# Output of a DFT surrogate for materials that may not exist (not first-principles results)

Calculations on rhombohedral LaZnGeI (space group R-3m) with ML-r²SCAN+rVV10 yield a distance to the next valence band of 0.00 eV.

Calculations on triclinic KHPO3F (space group P-1) with ML-r2SCAN meta-GGA yield a distance to the next valence band of 0.02 eV.

Calculations on K2SBr2Cl4 (space group I4/m) with ML-r²SCAN+rVV10 yield a distance to the next valence band of 0.36 eV.

Calculations on Ba2Cu2Te2Se (space group C2/m) with ML-r²SCAN+rVV10 yield a distance to the next valence band of 0.04 eV.

With ML-r²SCAN+rVV10, we obtain for rhombohedral Si12H30P2O7 (space group R3) a distance to the next valence band of 0.04 eV.

Calculations on orthorhombic Na3ScCr3B3O12 (space group Amm2) with ML-r2SCAN meta-GGA yield a distance to the next valence band of 0.07 eV.

With ML-r2SCAN meta-GGA, we obtain for rhombohedral Ra4Pa2WO12 (space group R3m) a distance to the next valence band of 0.01 eV.

With ML-r²SCAN+rVV10, we obtain for monoclinic N12H13F3O (space group P2_1) a distance to the next valence band of 0.00 eV.